CaSnO₃/KₓAg₁₋ₓTaO₃ (x = 0.5) interface, coherently strained to (001)-oriented KNbO₃ by an ML model of a dielectric-dependent hybrid+SOC (remark: this method failed a lab check) -> electron barrier from the first layer into the second -0.4 eV
PbTiO3/Ba0.5Ca0.5Sn0.25Ge0.75O3 on AgTa0.25Nb0.75O3(001) by an ML model of a dielectric-dependent hybrid+SOC (remark: this method failed a lab check) -> electron barrier from the first layer into the second -1.1 eV
KNbO3/Ba0.5Sr0.5TiO3 on KTaO3(001) by an ML model of a dielectric-dependent hybrid+SOC (remark: this method failed a lab check) -> electron barrier from the first layer into the second 0.5 eV
β-Al₀.₂₅In₀.₂₅Ga₁.₅O₃/β-(AlₓIn₁₋ₓ)₂O₃ (x = 0.75) interface, coherently strained to (001)-oriented β-Al₁.₂₅In₀.₅Ga₀.₂₅O₃ by an ML model of a dielectric-dependent hybrid+SOC (remark: this method failed a lab check) -> electron barrier from the first layer into the second 0.8 eV
PbTiO₃/LaₓBi₁₋ₓLuO₃ (x = 0.5) interface, coherently strained to (001)-oriented LaGaO₃ by an ML model of a dielectric-dependent hybrid+SOC (remark: this method failed a lab check) -> electron barrier from the first layer into the second 1.5 eV
Sr₀.₅Pb₀.₅Zr₀.₇₅Hf₀.₂₅O₃/CaₓPb₁₋ₓSnO₃ (x = 0.5) interface, coherently strained to (001)-oriented BaTiO₃ by an ML model of a dielectric-dependent hybrid+SOC (remark: this method failed a lab check) -> electron barrier from the first layer into the second -0.8 eV
Sr0.5Pb0.5SnO3/LaScO3 on SrZrO3(001) by an ML model of a dielectric-dependent hybrid+SOC (remark: this method failed a lab check) -> electron barrier from the first layer into the second 2.5 eV
KTaO3/Sr0.5Ca0.5SnO3 on SrGeO3(001) by an ML model of a dielectric-dependent hybrid+SOC (remark: this method failed a lab check) -> electron barrier from the first layer into the second 0.9 eV
SrZrₓHf₁₋ₓO₃ (x = 0.75)/KTaₓNb₁₋ₓO₃ (x = 0.75) interface, coherently strained to (001)-oriented PbSnO₃ by an ML model of a dielectric-dependent hybrid+SOC (remark: this method failed a lab check) -> electron barrier from the first layer into the second -2.2 eV
PbSnO₃/AgNbO₃ interface, coherently strained to (001)-oriented La₀.₅Bi₀.₅AlO₃ by an ML model of a dielectric-dependent hybrid+SOC (remark: this method failed a lab check) -> electron barrier from the first layer into the second -0.8 eV
β-Al₀.₇₅In₀.₅Ga₀.₇₅O₃/β-Al₀.₂₅In₀.₂₅Ga₁.₅O₃ interface, coherently strained to (2̄01)-oriented β-Al₀.₇₅Ga₁.₂₅O₃ by an ML model of a dielectric-dependent hybrid+SOC (remark: this method failed a lab check) -> electron barrier from the first layer into the second 0.0 eV
LaScO3/BaTiO3 on SrZr0.25Sn0.75O3(001) by an ML model of a dielectric-dependent hybrid+SOC (remark: this method failed a lab check) -> electron barrier from the first layer into the second -2.8 eV
BaₓCa₁₋ₓHfO₃ (x = 0.5)/AgNbO₃ interface, coherently strained to (001)-oriented BiInO₃ by an ML model of a dielectric-dependent hybrid+SOC (remark: this method failed a lab check) -> electron barrier from the first layer into the second -2.7 eV
Y0.5Bi0.5InO3/PbHf0.5Ge0.5O3 on LaGaO3(001) by an ML model of a dielectric-dependent hybrid+SOC (remark: this method failed a lab check) -> electron barrier from the first layer into the second -1.2 eV
PbTiO₃/KₓNa₁₋ₓTaO₃ (x = 0.5) interface, coherently strained to (001)-oriented LSAT by an ML model of a dielectric-dependent hybrid+SOC (remark: this method failed a lab check) -> electron barrier from the first layer into the second 0.3 eV
β-In0.25Ga1.75O3/β-AlGaO3 on β-In0.25Ga1.75O3(−201) by an ML model of a dielectric-dependent hybrid+SOC (remark: this method failed a lab check) -> electron barrier from the first layer into the second 0.8 eV
NaTaO₃/SrSnO₃ interface, coherently strained to (001)-oriented SrTiO₃ by an ML model of a dielectric-dependent hybrid+SOC (remark: this method failed a lab check) -> electron barrier from the first layer into the second -0.1 eV
β-Al1.25Ga0.75O3/β-Al0.75Ga1.25O3 on β-Al0.75Ga1.25O3(010) by an ML model of a dielectric-dependent hybrid+SOC (remark: this method failed a lab check) -> electron barrier from the first layer into the second -0.5 eV
BaTiO3/K0.5Na0.5NbO3 on NdScO3(001) by an ML model of a dielectric-dependent hybrid+SOC (remark: this method failed a lab check) -> electron barrier from the first layer into the second -0.4 eV
BaSnO3/PbTiO3 on SrTiO3(001) by an ML model of a dielectric-dependent hybrid+SOC (remark: this method failed a lab check) -> electron barrier from the first layer into the second 0.4 eV
PbHfO₃/SrₓPb₁₋ₓTiO₃ (x = 0.5) interface, coherently strained to (001)-oriented LaInO₃ by an ML model of a dielectric-dependent hybrid+SOC (remark: this method failed a lab check) -> electron barrier from the first layer into the second -0.8 eV
β-(AlₓIn₁₋ₓ)₂O₃ (x = 0.75)/β-(AlₓGa₁₋ₓ)₂O₃ (x = 0.375) interface, coherently strained to (2̄01)-oriented β-Al₀.₅Ga₁.₅O₃ by an ML model of a dielectric-dependent hybrid+SOC (remark: this method failed a lab check) -> electron barrier from the first layer into the second -0.4 eV
BaₓCa₁₋ₓSnO₃ (x = 0.5)/PbHfO₃ interface, coherently strained to (001)-oriented SrSnO₃ by an ML model of a dielectric-dependent hybrid+SOC (remark: this method failed a lab check) -> electron barrier from the first layer into the second 0.9 eV
β-AlₓIn₁₋ₓGaO₃ (x = 0.75)/β-Al₀.₇₅In₀.₅Ga₀.₇₅O₃ interface, coherently strained to (010)-oriented β-Al₀.₂₅Ga₁.₇₅O₃ by an ML model of a dielectric-dependent hybrid+SOC (remark: this method failed a lab check) -> electron barrier from the first layer into the second -0.6 eV
SrZrO₃/BaₓPb₁₋ₓHfO₃ (x = 0.5) interface, coherently strained to (001)-oriented PbHfO₃ by an ML model of a dielectric-dependent hybrid+SOC (remark: this method failed a lab check) -> electron barrier from the first layer into the second -0.7 eV
AgTaO3/PbTiO3 on K0.5Na0.5TaO3(001) by an ML model of a dielectric-dependent hybrid+SOC (remark: this method failed a lab check) -> electron barrier from the first layer into the second -0.3 eV
β-AlGaO₃/β-Al₀.₂₅In₀.₂₅Ga₁.₅O₃ interface, coherently strained to (2̄01)-oriented β-Al₀.₅Ga₁.₅O₃ by an ML model of a dielectric-dependent hybrid+SOC (remark: this method failed a lab check) -> electron barrier from the first layer into the second -0.8 eV
LaScO₃/BaₓPb₁₋ₓHfO₃ (x = 0.5) interface, coherently strained to (001)-oriented GdScO₃ by an ML model of a dielectric-dependent hybrid+SOC (remark: this method failed a lab check) -> electron barrier from the first layer into the second -1.9 eV
PbTiO₃/CaₓPb₁₋ₓHfO₃ (x = 0.5) interface, coherently strained to (001)-oriented KNbO₃ by an ML model of a dielectric-dependent hybrid+SOC (remark: this method failed a lab check) -> electron barrier from the first layer into the second 2.0 eV
BaₓPb₁₋ₓSnO₃ (x = 0.5)/SrₓPb₁₋ₓHfO₃ (x = 0.5) interface, coherently strained to (001)-oriented Ba₀.₅Pb₀.₅TiO₃ by an ML model of a dielectric-dependent hybrid+SOC (remark: this method failed a lab check) -> electron barrier from the first layer into the second 1.6 eV
Sr0.5Ca0.5Hf0.5Sn0.5O3/PbHfO3 on SrTiO3(001) by an ML model of a dielectric-dependent hybrid+SOC (remark: this method failed a lab check) -> electron barrier from the first layer into the second -2.3 eV
SrHfO3/BaTiO3 on PbHf0.5Sn0.5O3(001) by an ML model of a dielectric-dependent hybrid+SOC (remark: this method failed a lab check) -> electron barrier from the first layer into the second -2.5 eV